## rhombohedral NaYS$_2$(0001)/cubic AlP(111)B interface, fit 3
ML-r²SCAN+rVV10 with HSE06 band edges results
valence band discontinuity ΔE$_v$ (positive if higher in NaYS$_2$): -1.40 eV

## cubic Li$_2$AgSb(110)/tetragonal BaO$_2$(001) interface
ML-r²SCAN+rVV10 with HSE06 band edges results
valence band discontinuity ΔE$_v$ (positive if higher in Li$_2$AgSb): 3.20 eV

## tetragonal ZnF$_2$(101)/rhombohedral LaAlO$_3$(11$\bar{2}$0) interface, fit 2
ML-r²SCAN+rVV10 with HSE06 band edges results
valence band discontinuity ΔE$_v$ (positive if higher in ZnF$_2$): -1.83 eV

## P63/mmc WS2(0001) on P-4m2 InGaSb2(100) [zincblende (110)]
ML-r²SCAN+rVV10 with HSE06 band edges results
valence band discontinuity ΔE$_v$ (positive if higher in WS$_2$): -0.89 eV

## F-43m SiC(110) on Cmce Ba2PdF6(100)
ML-r²SCAN+rVV10 with HSE06 band edges results
valence band discontinuity ΔE$_v$ (positive if higher in SiC): 1.92 eV

## tetragonal Ga$_2$Te$_5$(121)/trigonal SnS$_2$(0001) interface
ML-r²SCAN+rVV10 with HSE06 band edges results
valence band discontinuity ΔE$_v$ (positive if higher in Ga$_2$Te$_5$): 1.55 eV

## cubic InP(110)/cubic La$_2$Hf$_2$O$_7$(110) interface
ML-r²SCAN+rVV10 with HSE06 band edges results
valence band discontinuity ΔE$_v$ (positive if higher in InP): 2.42 eV

## monoclinic MgMoO$_4$(110)/orthorhombic AlInN$_2$(100) [wurtzite (11-20)] interface
ML-r²SCAN+rVV10 with HSE06 band edges results
valence band discontinuity ΔE$_v$ (positive if higher in MgMoO$_4$): -2.26 eV

## cubic FeSi(110)/orthorhombic YF$_3$(111) interface
ML-r²SCAN+rVV10 with HSE06 band edges results
valence band discontinuity ΔE$_v$ (positive if higher in FeSi): 5.59 eV

## rhombohedral KTbS$_2$(0001)/cubic Ge(110) interface
ML-r²SCAN+rVV10 with HSE06 band edges results
remark: 4f levels left out
valence band discontinuity ΔE$_v$ (positive if higher in KTbS$_2$): -0.43 eV

## rhombohedral InSe(0001)/tetragonal Ag$_4$SiO$_4$(111) interface
ML-r²SCAN+rVV10 with HSE06 band edges results
valence band discontinuity ΔE$_v$ (positive if higher in InSe): -0.10 eV

## orthorhombic ZnGeN$_2$(010)/trigonal SnSe$_2$(0001) interface
ML-r²SCAN+rVV10 with HSE06 band edges results
valence band discontinuity ΔE$_v$ (positive if higher in ZnGeN$_2$): -0.21 eV

## rhombohedral CuAlO$_2$(01$\bar{1}$2)/tetragonal BaO$_2$(001) interface
ML-r²SCAN+rVV10 with HSE06 band edges results
valence band discontinuity ΔE$_v$ (positive if higher in CuAlO$_2$): 0.80 eV

## C2/m Ga4GeO8(201) on P63mc CdS(11-20)
ML-r²SCAN+rVV10 with HSE06 band edges results
valence band discontinuity ΔE$_v$ (positive if higher in Ga$_4$GeO$_8$): -2.02 eV

## Cmc21 Al4CO4(110) on P-31m BaSb2O6(10-11)
ML-r²SCAN+rVV10 with HSE06 band edges results
valence band discontinuity ΔE$_v$ (positive if higher in Al$_4$CO$_4$): 1.83 eV

## tetragonal Ba$_2$SnO$_4$(001)/orthorhombic CoAsS(120) interface
ML-r²SCAN+rVV10 with HSE06 band edges results
valence band discontinuity ΔE$_v$ (positive if higher in Ba$_2$SnO$_4$): -0.44 eV

## orthorhombic ScAlN$_2$(100) [wurtzite (11-20)]/orthorhombic CaSO$_4$(100) interface
ML-r²SCAN+rVV10 with HSE06 band edges results
valence band discontinuity ΔE$_v$ (positive if higher in ScAlN$_2$): 3.29 eV

## cubic RbBr(100)/orthorhombic YAlO$_3$(001) interface
ML-r²SCAN+rVV10 with HSE06 band edges results
valence band discontinuity ΔE$_v$ (positive if higher in RbBr): -0.25 eV

## cubic C(100)/InSe(0001) (P$\bar{6}$m2) interface
ML-r²SCAN+rVV10 with HSE06 band edges results
valence band discontinuity ΔE$_v$ (positive if higher in C): -0.89 eV

## SnSe(010) (Cmcm)/cubic ZnS(100) interface
ML-r²SCAN+rVV10 with HSE06 band edges results
valence band discontinuity ΔE$_v$ (positive if higher in SnSe): 1.14 eV

## orthorhombic BaPdS$_2$(010)/cubic Ge(110) interface, fit 2
ML-r²SCAN+rVV10 with HSE06 band edges results
valence band discontinuity ΔE$_v$ (positive if higher in BaPdS$_2$): -1.28 eV

## R-3m RbErO2(0001) on R-3m Ba3V2O8(0001)
ML-r²SCAN+rVV10 with HSE06 band edges results
remark: 4f levels left out
valence band discontinuity ΔE$_v$ (positive if higher in RbErO$_2$): 2.00 eV

## trigonal Rb$_2$PtC$_2$(10$\bar{1}$0)/rhombohedral InSe(0001) interface
ML-r²SCAN+rVV10 with HSE06 band edges results
valence band discontinuity ΔE$_v$ (positive if higher in Rb$_2$PtC$_2$): 1.53 eV

## cubic YNiBi(100)/hexagonal LaSeF(10$\bar{1}$0) interface
ML-r²SCAN+rVV10 with HSE06 band edges results
valence band discontinuity ΔE$_v$ (positive if higher in YNiBi): 2.28 eV